Output of a DFT surrogate for real and hypothetical materials (not simulated directly).

ML-DFT-r2SCAN gives Pt2W (Fd-3m) an abs. cross section per particle volume (small sphere in water, 700–1350 nm) of 3.50 μm²/μm³.
ML-DFT-r2SCAN gives BaInTeO6 (P312) an abs. cross section per particle volume (small sphere in water, 700–1350 nm) of 5.14 μm²/μm³.
ML-DFT-r2SCAN predicts that AuScTa (No. 129) has an abs. cross section per particle volume (small sphere in water, 700–1350 nm) of 5.49 μm²/μm³.
ML-r²SCAN+rVV10 predicts that BaLaNi2Sb2 (No. 164) has an abs. cross section per particle volume (small sphere in water, 700–1350 nm) of 8.56 μm²/μm³.
ML-DFT-r2SCAN predicts that Co2Sn (No. 194) has an abs. cross section per particle volume (small sphere in water, 700–1350 nm) of 5.21 μm²/μm³.
ML-DFT-r2SCAN predicts that CuHf2Rh3 (No. 8) has an abs. cross section per particle volume (small sphere in water, 700–1350 nm) of 4.60 μm²/μm³.
ML-DFT-r2SCAN predicts that Ge3Pt4Sr2Th (No. 115) has an abs. cross section per particle volume (small sphere in water, 700–1350 nm) of 7.56 μm²/μm³.
ML-DFT-r2SCAN gives CaLaGa2SiAu (Fmmm) an abs. cross section per particle volume (small sphere in water, 700–1350 nm) of 6.47 μm²/μm³.
ML-DFT-r2SCAN predicts that Ag2MgSr2 (No. 15) has an abs. cross section per particle volume (small sphere in water, 700–1350 nm) of 4.15 μm²/μm³.
ML-DFT-r2SCAN gives SrPdIn6 (P4/mmm) an abs. cross section per particle volume (small sphere in water, 700–1350 nm) of 5.22 μm²/μm³.
ML-DFT-r2SCAN gives AlMg15 (No. 187) an abs. cross section per particle volume (small sphere in water, 700–1350 nm) of 1.03 μm²/μm³.
ML-DFT-r2SCAN predicts that CoGa6Mg2Mn7Ni4 (No. 63) has an abs. cross section per particle volume (small sphere in water, 700–1350 nm) of 4.96 μm²/μm³.
ML-DFT-r2SCAN predicts that Ag9Ga2Mo (No. 123) has an abs. cross section per particle volume (small sphere in water, 700–1350 nm) of 2.73 μm²/μm³.
ML-DFT-r2SCAN gives Al9Fe2Ge42Nd14Si3 (No. 12) an abs. cross section per particle volume (small sphere in water, 700–1350 nm) of 3.84 μm²/μm³.
ML-DFT-r2SCAN predicts that ScAg2Sn (P4/mmm) has an abs. cross section per particle volume (small sphere in water, 700–1350 nm) of 6.35 μm²/μm³.
ML-DFT-r2SCAN predicts that InMgSc (No. 194) has an abs. cross section per particle volume (small sphere in water, 700–1350 nm) of 5.54 μm²/μm³.
ML-DFT-r2SCAN gives Y3Sc3Cu3Pd5 (Pmc21) an abs. cross section per particle volume (small sphere in water, 700–1350 nm) of 5.96 μm²/μm³.
ML-DFT-r2SCAN predicts that GaLaRu8Ta2Ti2 (No. 156) has an abs. cross section per particle volume (small sphere in water, 700–1350 nm) of 3.41 μm²/μm³.
ML-DFT-r2SCAN gives La4Ir3 (R-3c) an abs. cross section per particle volume (small sphere in water, 700–1350 nm) of 5.55 μm²/μm³.
ML-DFT-r2SCAN gives Sr2PtPd9 (R-3m) an abs. cross section per particle volume (small sphere in water, 700–1350 nm) of 4.61 μm²/μm³.
ML-DFT-r2SCAN predicts that Au4MnNiScZr2 (No. 6) has an abs. cross section per particle volume (small sphere in water, 700–1350 nm) of 5.56 μm²/μm³.
ML-DFT-r2SCAN predicts that As2BaFe4 (No. 166) has an abs. cross section per particle volume (small sphere in water, 700–1350 nm) of 6.11 μm²/μm³.
ML-DFT-r2SCAN gives In4NiPt (No. 123) an abs. cross section per particle volume (small sphere in water, 700–1350 nm) of 3.99 μm²/μm³.
ML-DFT-r2SCAN predicts that Au5Bi5Mg5Pd3Si2 (No. 129) has an abs. cross section per particle volume (small sphere in water, 700–1350 nm) of 4.05 μm²/μm³.
ML-DFT-r2SCAN predicts that La2Ir3HgGa4 (P-4m2) has an abs. cross section per particle volume (small sphere in water, 700–1350 nm) of 5.93 μm²/μm³.
ML-DFT-r2SCAN predicts that La6MgPtRh2 (No. 146) has an abs. cross section per particle volume (small sphere in water, 700–1350 nm) of 5.70 μm²/μm³.
ML-DFT-r2SCAN gives Mg6RhTi5Zn3 (No. 164) an abs. cross section per particle volume (small sphere in water, 700–1350 nm) of 4.02 μm²/μm³.
ML-DFT-r2SCAN predicts that Au2PdScSn2 (No. 194) has an abs. cross section per particle volume (small sphere in water, 700–1350 nm) of 5.08 μm²/μm³.
ML-DFT-r2SCAN predicts that Au3Ba2CaGa4 (No. 115) has an abs. cross section per particle volume (small sphere in water, 700–1350 nm) of 5.83 μm²/μm³.
ML-r²SCAN+rVV10 predicts that Ga3La6Na3Pt4S3 (No. 194) has an abs. cross section per particle volume (small sphere in water, 700–1350 nm) of 8.44 μm²/μm³.
ML-DFT-r2SCAN predicts that Cu4Ba5 (I4/mmm) has an abs. cross section per particle volume (small sphere in water, 700–1350 nm) of 8.15 μm²/μm³.
ML-DFT-r2SCAN gives Ba10GeMg18PtSr2 (No. 65) an abs. cross section per particle volume (small sphere in water, 700–1350 nm) of 6.42 μm²/μm³.